These calculated values have been blurred a little, so none is exact.

The predicted barrier to long-range migration in three dimensions for P_i migration in aluminum arsenide (q = +1), using approximate HSE, is 1.0 eV.
The approximate HSE result for the barrier to migration in the [0 0 1] direction of Co migration by the interstitial mechanism in GeO2 (P42/mnm, rutile, charge +2, unpaired electrons: 1) (remark: By the program's test, r2SCAN's top is a crossing of two electronic states, and not a smooth saddle; If the spin changes on the way, to 3 unpaired electrons, the barrier in r2SCAN could be as low as 0.66 eV; If the spin changes on the way, to 3 unpaired electrons, the barrier in HSE06 could be as low as 0.41 eV) is about 1.20 eV.
Evaluating the barrier to long-range migration in three dimensions for Sb_i migration in corundum aluminum oxide (#167, q = +5) (remark: In r2SCAN a form with the displaced host atom further from the guest, or the host further rearranged, lies up to 0.7 eV below the lowest compact form) with approximate r²SCAN gives about 4.2 eV.
For Al_i migration in bulk 2H-molybdenum disulphide (#194, q = +1), the (0 0 1) in-plane migration barrier expected from approximate r²SCAN is 1.5 eV.
Here the barrier to migration in the [0 0 1] direction for Pd_i migration in zircon-type ZrSiO4 (#141, q = 0) is given by approximate HSE as about 0.30 eV.
Here the barrier to long-range migration in three dimensions for H_i migration in bixbyite yttria (#206, q = -1) (remark: The lowest form's or the saddle's largest moves, in the smaller cell and then in HSE06, add up to over 0.8 Å, so HSE06's value is less sure) is given by approximate HSE as about 1.7 eV.
System: Ge_i migration in zinc oxide (q = +2) (remark: In r2SCAN a form with the displaced host atom further from the guest, or the host further rearranged, lies up to 0.3 eV below the lowest compact form); functional: approximate HSE; (0 0 1) in-plane migration barrier: about 0.99 eV.
